Estimated by a model fitted to DFT

3C-SiC, nearest-neighbour pair of Sc occupying one Si site and substitutional S on the C site
functional: ML-estimated HSE06
binding energy for all-neutral constituents: 3.29 eV

HfO2 in P21/c, As hopping via vacancies, monoclinic, on O's site, paired with a vacancy of O, charge -1
functional: ML-predicted r2SCAN
energy barrier for diffusion (excluding formation): 3.3 eV

wurtzite GaN, Fe_Ga-Se_N complex
functional: ML-HSE06
remark: shallow levels aren't counted
energy of the +1/0 transition above the valence band top: 1.95 eV